Machine-learning estimates, not calculations

crystal & space group & system & theory & remark & result \\
\hline
corundum (Al2O3) & - & Re_Al-Zr_Al pair & ML-estimated HSE06 & shallow levels aren't counted & depth of the +1/0 level below the CBM 2.6 eV \\
bixbyite In2O3 & Ia-3 & S-on-O substitution and Sr substituting for In side by side & ML-estimated HSE06 & shallow levels aren't counted & +1/-1 transition level relative to the CBM (downward) 0.52 eV \\
α-quartz SiO2 & - & Re substituting for Si next to a Sc atom occupying a Si site & surrogate HSE06 & shallow levels aren't counted & transition level below conduction band (+2/+1) 6.36 eV \\
monoclinic ZrO2 & P21/c & C on the Zr sublattice as a nearest neighbour of the Ge_Zr substitutional defect & estimated HSE06 & shallow levels aren't counted & transition level below conduction band (0/-2) 1.6 eV \\